Estimates, from a fitted model

# ML-estimated E_g [eV]; ML-estimated Debye temperature [K]; ML-estimated melting temperature [kelvins]; ML-estimated enthalpy of formation [eV/atom]
NaGdSe₂ | 3.0 230 1669 -1.90
RbGdS₁.₈O₀.₂ | 3.7 250 1753 -2.18
Fe0.95In0.05Sb2Te (Im-3) | 0.29 230 1035 -0.16
Hg₂Mn₃B₂O₈ | 2.2 320 1327 -1.89
Tl₀.₉Sn₀.₂₁Se₂Ga₀.₇₉ | 1.8 160 933 -0.59
Cd₂.₇₅Hg₀.₂₅As₂ | 0.18 180 959 -0.12
CaCuScS3 | 2.2 350 1533 -1.82
Y₀.₈Er₀.₂VSe₂O₈ (No. 39) | 2.6 380 1025 -2.02
Na₀.₉Rb₀.₁ScTe₂ | 1.4 210 1427 -1.36
ordered BeSi₀.₅Ge₀.₅P₂ (No. 82) | 1.9 590 1741 -0.42
Na2Hg3S4 | 2.3 160 921 -0.59
Ni₂.₄Co₀.₆TeO₆ | 2.5 500 1720 -1.32
ScAg₃O₃ | 2.1 240 1285 -1.47
K₂Zn₂.₁Cd₀.₉Se₄ | 2.7 200 1199 -1.03
Sn₃EuRb₂Se₂S₄ | 1.5 180 1004 -1.10
RbAsO3 | 4.9 260 932 -1.78
Ba₂ErO₅ | 3.8 320 1850 -2.84
BaGeP₂ | 1.5 270 1405 -0.72
Ag₆Hf₃RbF₁₉ | 4.9 210 849 -2.77
ordered Zn₀.₅Cd₁.₅SBr₂ | 3.0 170 935 -0.99
CrFe₀.₉₆Sc₀.₀₄PO₅ | 2.6 560 1628 -2.31
AlPZnO (R3m) | 2.4 460 1818 -1.51
Ce0.05Gd0.95N | 1.3 430 2519 -1.77
K₀.₄Tl₁.₆ZnSe₂ | 1.6 150 961 -0.64